crystal; symmetry; functional; remark; result
amorphous SiO₂/HfO₂ gate stack with 50% V–50% Ra oxide dipole layer; -; ML-DFT-r2SCAN; "a learned potential made the glass; this method failed a lab check; the HfO2 is largely crystalline"; threshold shift -0.778 V
NaAgGeO₃ (001); P2₁2₁2₁, no. 19; ML-DFT-r2SCAN; -; surface energy 0.71 J/m2
rhombohedral MoS₂(0001) with a rhombohedral RbNdS₂(10-11) overlayer; -; ML-r2SCAN+rVV10 with HSE06 band edges; 4f levels left out; valence offset (film less substrate) 0.00 eV
crystalline Mo₃NbN₄/amorphous HfO₂ interface, with 4.5 interfacial O atoms per nm²; -; ML-DFT-r2SCAN; "a learned potential made the glass; this method failed a lab check"; effective work function 4.95 eV
BaLuCuS₃ (barium lutetium copper sulfide); Cmcm, no. 63; ML-DD-r2SCANH with spin-orbit coupling; -; predicted band gap 2.41 eV
HfSnS₃ (hafnium tin sulfide); Cmc2₁, no. 36; ML-r2SCAN+rVV10; -; shear modulus 20.8 GPa
BaMoO₂(SO₄); P2₁, no. 4; ML-DFT-r2SCAN; -; formation energy -2.24 eV/atom
Pd host with Sb solute at T = 800 K; -; ML-DFT-r2SCAN; -; free energy of segregation to grain boundaries -0.34 eV